Neural-network predictions (not calculations):

CoAl (110) on top of Sc2Si2O7 (111)
functional: ML-r2SCAN+rVV10 with HSE06 band edges
electron barrier height: 2.1 eV

Mo (110) on top of diamond-structured C (111)
functional: ML-r2SCAN+rVV10 with HSE06 band edges
electron barrier height: 4.1 eV

K (110) on top of Zr-terminated CaZrO3 (010)
functional: ML-r2SCAN+rVV10 with HSE06 band edges
electron barrier height: 0.7 eV

Cu3Au (111) on top of SrF2 (110)
functional: ML-r2SCAN+rVV10 with HSE06 band edges
electron barrier height: 4.2 eV